About these data: all values are estimated by a machine-learned model of the named method and are neither calculated nor measured. Some random noise has been added.

For Sr-ended SrVO3(001) covered first with 2.3 Cl atoms per square nanometre and then with tungsten(110) (remark: this method has passed no lab check, and failed one on pairs that react), we find the estimated r2SCAN+rVV10 relaxed adhesion energy (work per area to split the interface, minimized over which surface keeps the impurity) to be 0.71 J/m^2.
Here the interfacial dopant segregation energy for an interstitial Pd atom at the junction of nickel germanide and silicon(001) (remark: an idealized interface) is given by estimated r²SCAN as about -1.8 eV.
Question: For indium(101)/titanium nitride (110) with O at 12.5 atoms per nm² between film and substrate (remark: this method has passed no lab check, and failed one on pairs that react), what is the work of separation (relaxed separated slabs minus the joined interface, per unit area, with the impurity on its preferred side) in estimated r2SCAN+rVV10? Answer: 1.3 J/m^2.
Estimated r2SCAN+rVV10 relaxed film-substrate work of separation for the iridium(111)/O-ended PtCoO2(0001) junction incorporating 0.86 ML of S (remark: this method has passed no lab check, and failed one on pairs that react): about 0.7 J/m^2.
For a system consisting of an interstitial Hf atom placed at the Rh2Si-on-silicon(110) interface (remark: an idealized interface), the estimated r²SCAN interface segregation energy is -2.9 eV.
If you need the neutral-interstitial binding energy for the complex formed when Ag at an interstitial site joins the vacancy-centred Zn2V cluster in Ge, estimated HSE gives 3.1 eV.
The estimated r²SCAN prediction for the interface segregation energy (lowest-energy interface site minus semiconductor bulk site) of an extra Mn atom between lattice sites where lutetium meets SiGe(001) (remark: an idealized interface) is -2.0 eV.
The estimated r2SCAN+rVV10 functional places the relaxed film-substrate work of separation for indium(101) deposited over 9.8 atoms/nm² of S on α-cristobalite-structured silica(101) (remark: this method failed a lab check: a work of adhesion's change between two substrates) at 0.4 J/m^2.
The short answer is that the estimated HSE binding energy (positive if they attract) (between neutral defects) for the vacancy–Co complex ($\mathrm{Va_{S}}$–$\mathrm{Co_{i}}$) in 2H-MoS$_2$ (P6$_3$/mmc) is 1.0 eV.
Within estimated r2SCAN+rVV10, the work of separation (relaxed separated slabs minus the joined interface, per unit area, with the impurity on its preferred side) for rhodium(111) on lithium fluoride (001) with 3/4 ML of Ti trapped beneath the film (remark: this method failed a lab check: a work of adhesion's change between two substrates) comes to 1.0 J/m^2.
The relaxed separation energy per unit area obtained with estimated r²SCAN for the titanium nitride (001)/WC-ended ditungsten carbide (110) stack with 7.5 atoms of Zr per square nanometre between the layers (remark: not checked against measurements) is about 1.6 J/m^2.
The estimated HSE number for the E_bind for neutral defects (positive = bound) of a pair made of substitutional Li and substitutional Cd in diamond-cubic Ge (Fd-3m) is about 1.2 eV.
The table lists the estimated HSE association energy (isolated defects minus complex) for neutral pair from neutral constituents for a complex of the nitrogen interstitial and bismuth on the oxygen site in anatase (titanium dioxide) as about 0.72 eV.
